Surrogate-model predictions

Crystal & Method & Interface separation energy [J/m²] \\
\hline
P4/mmm PdHg(101) on P63/mmc Zr3Al3C5(0001) & estimated r2SCAN+rVV10 & 2.75 \\